Q: What does ML-r2SCAN, quasi-harmonic to first order give for tetragonal cadmium magnesium sulfide Cd4MgS5 [No. 82]?
A: The mean linear thermal expansion at 300 K by r2SCAN is 4.4 10⁻⁶/K.

Task: estimate the ML-r2SCAN, quasi-harmonic to first order result for MgSr(PtO3)2 [P2].
Answer: mean linear thermal expansion at 300 K by r2SCAN 6.7 10⁻⁶/K

Q: What does ML-r2SCAN, quasi-harmonic to first order give for orthorhombic barium magnesium oxide BaMg15O16 [No. 65]?
A: The mean linear thermal expansion at 300 K by r2SCAN is 12.6 10⁻⁶/K.

Q: What does ML-r²SCAN give for VGe3 [Cmcm]?
A: The mean linear thermal expansion at 300 K is 11.6 ppm/K.

Q: What does ML-r2SCAN, quasi-harmonic to first order give for tetragonal yttrium scandium vanadium nitride Y2ScV3N4 [No. 123]?
A: The mean linear thermal expansion at 300 K by r2SCAN is 7.3 10⁻⁶/K.

Q: What does ML-r2SCAN, quasi-harmonic to first order give for triclinic potassium palladium titanium sulfide K12PdTi11S30 [No. 1]?
A: The mean linear thermal expansion at 300 K by r2SCAN is 21.3 10⁻⁶/K.

Q: What does ML-r2SCAN, quasi-harmonic to first order give for monoclinic intermetallic Ba5SrPd4 [No. 12]?
A: The mean linear thermal expansion at 300 K by r2SCAN is 16.8 10⁻⁶/K.

Q: What does ML-r2SCAN, quasi-harmonic to first order give for Lu3NiC [Pm-3m]?
A: The mean linear thermal expansion at 300 K by r2SCAN is 8.6 10⁻⁶/K.